Approximate values: calculated results with some random noise added.

Going by approximate r2SCAN meta-GGA, the minimum segregation energy for C in W at 700 K should be -3.43 eV.
The minimum segregation energy obtained with approximate r2SCAN meta-GGA for Tl in the Ni matrix (T = 500 K) is -1.1 eV.
At the approximate r2SCAN meta-GGA level, the minimum segregation energy for Tl in the W matrix (T = 900 K) is about -2.38 eV.
Approximate r2SCAN meta-GGA puts the minimum segregation energy for I in the Au matrix (T = 900 K) at about -1.25 eV.
For the minimum segregation energy of Pd in the Cu matrix (T = 550 K), approximate r2SCAN meta-GGA yields -0.29 eV.
Entry for Ga in Ag at 900 K: approximate r2SCAN meta-GGA minimum segregation energy = -0.5 eV.
The approximate r2SCAN meta-GGA number for the minimum segregation energy of Li in the Rh matrix (T = 900 K) is -0.28 eV.
The table lists the approximate r2SCAN meta-GGA minimum segregation energy for Zn in the Ir matrix (T = 900 K) as about -0.62 eV.
In approximate r2SCAN meta-GGA, the minimum segregation energy associated with Tc in the Ti matrix (T = 850 K) is about -0.50 eV.
The approximate r2SCAN meta-GGA number for the minimum segregation energy of La in Ta at 650 K is -1.50 eV.
In this work, the minimum segregation energy for Be in the Mo matrix (T = 900 K) at the approximate r2SCAN meta-GGA level is -1.9 eV.
In approximate r2SCAN meta-GGA, the minimum segregation energy associated with Pt in the Cu matrix (T = 500 K) is -0.29 eV.
In approximate r2SCAN meta-GGA, the minimum segregation energy associated with Bi solute in hcp Co at 600 K is about -0.61 eV.
At the approximate r2SCAN meta-GGA level, the minimum segregation energy for Cu in hcp Co at 600 K is about 0.02 eV.
Method: approximate r2SCAN meta-GGA; property: minimum segregation energy; structure: Tc in the Ru matrix (T = 600 K); value: about -0.09 eV.
Result for Te in the Ag matrix (T = 800 K), approximate r2SCAN meta-GGA level, minimum segregation energy: about -0.77 eV.
